P9H17C3SNO4 (P21), (10-1) surface by an ML model of the study of adsorption in HSE06+D4 (starting from r2SCAN's structures) -> adsorption energy of CH3 by HSE06+D4 1.21 eV
AcAlO₃ (Pnma, No. 62), (1 0 1) surface by ML-RPBE -> adsorption energy of OH by RPBE 1.01 eV
Hf₂B₂C (P6₃/mmc, No. 194), (0001) surface by an ML model of the study of adsorption in HSE06+D4 (starting from r2SCAN's structures) -> adsorption energy of H by HSE06+D4 -1.67 eV
CaLaNi4Ge4 (P4/mmm), (203) surface by ML-RPBE -> adsorption energy of OH by RPBE -0.91 eV
SrCaCuSi₃ (Fmmm, No. 69), (1 1 3) surface by ML-RPBE -> adsorption energy of H by RPBE -0.49 eV
CuAg2In4 (C2/m), (110) surface by ML-RPBE -> adsorption energy of CO by RPBE -0.18 eV
NaPd3Sn2 (P6mm), (0001) surface by ML-RPBE -> adsorption energy of H by RPBE -0.28 eV
Ir₅GeN₃ (C2/c, No. 15), (1 0 0) surface by an ML model of the study of adsorption in HSE06 (starting from r2SCAN's structures) -> adsorption energy of H by HSE06 -0.75 eV
Fe₄Pd (I4/mmm, No. 139), (1 1 0) surface by ML-RPBE -> adsorption energy of N by RPBE -0.79 eV
Mo₂CrSi₂ (P4/mbm, No. 127), (1 0 0) surface by an ML model of the study of adsorption in HSE06 (starting from r2SCAN+rVV10's structures) -> adsorption energy of CO by HSE06 -2.07 eV
HfZr₃Sn₂ (P222₁, No. 17), (2 0 1) surface by ML-r²SCAN -> adsorption energy of NH3 by r2SCAN -1.47 eV
InAl₁₅C₈S₈ (C2, No. 5), (2 0 -1) surface by an ML model of the study of adsorption in HSE06+D4 (starting from r2SCAN+rVV10's structures) -> adsorption energy of H by HSE06+D4 -0.92 eV
CrCo₂Rh₉ (P4/mmm, No. 123), (1 1 2) surface by an ML model of the study of adsorption in HSE06 (starting from r2SCAN's structures) -> adsorption energy of S by HSE06 -2.31 eV
Mg₂PtAu (P4/mmm, No. 123), (1 0 3) surface by ML-r²SCAN -> adsorption energy of H by r2SCAN -0.47 eV
Ti2AlSi3 (Amm2), (102) surface by an ML model of the study of adsorption in HSE06+D4 (starting from r2SCAN's structures) -> adsorption energy of H by HSE06+D4 -0.73 eV
HfNiCu (P-62m), (11-21) surface by ML-RPBE -> adsorption energy of CO by RPBE -1.59 eV
Zr₅Co₂Bi₂ (P6/mmm, No. 191), (11-26) surface by ML-RPBE -> adsorption energy of S by RPBE -3.00 eV
Fe₉Ag₃WN₅ (P6₃/mcm, No. 193), (11-22) surface by ML-r²SCAN -> adsorption energy of H by r2SCAN -0.74 eV
Ti₂Co₃Si (P6₃/mmc, No. 194), (10-10) surface by ML-RPBE -> adsorption energy of C by RPBE 1.02 eV
La₆FeSn₂ (Fm-3m, No. 225), (2 1 0) surface by ML-RPBE -> adsorption energy of N by RPBE -2.04 eV
Pd₃AsS₄ (I-42m, No. 121), (1 0 2) surface by ML-RPBE -> adsorption energy of C by RPBE 3.59 eV
Ta2Ni3Pt4 (C2/m), (001) surface by ML-r²SCAN -> adsorption energy of F by r2SCAN -1.05 eV
Rb₃SiGe₂I₃O₁₈ (P312, No. 149), (2-1-12) surface by ML-r²SCAN -> adsorption energy of CO by r2SCAN -0.98 eV
TbY (P-6m2, No. 187), (0001) surface by ML-RPBE -> adsorption energy of H by RPBE -0.91 eV
Rb₄K₃AgF₈ (R-3m, No. 166), (0001) surface by ML-RPBE -> adsorption energy of COOH by RPBE 0.18 eV
gallium nitride (F-43m, No. 216), (1 1 0) surface by an ML model of the study of adsorption in HSE06 (starting from r2SCAN's structures) -> adsorption energy of H by HSE06 -0.29 eV
Gd3Be2ZnAs3S12 (P-1), (-111) surface by ML-RPBE -> adsorption energy of H by RPBE 0.38 eV
PbAu₃Te₄ (Pm-3m, No. 221), (2 1 1) surface by an ML model of the study of adsorption in HSE06 (starting from r2SCAN+rVV10's structures) -> adsorption energy of S by HSE06 0.40 eV
Ta₅Mo₂ (C2/m, No. 12), (0 0 1) surface by ML-r²SCAN -> adsorption energy of H by r2SCAN -1.05 eV
Hg₇Ir₆Pb₇ (R-3, No. 148), (01-12) surface by ML-r²SCAN -> adsorption energy of CO by r2SCAN -2.01 eV
TiPtGe (I4/mmm), (100) surface by ML-RPBE -> adsorption energy of H by RPBE -0.30 eV
Zr₂Rh₃Ga (P6₃/mmc, No. 194), (0001) surface by ML-RPBE -> adsorption energy of H by RPBE -0.48 eV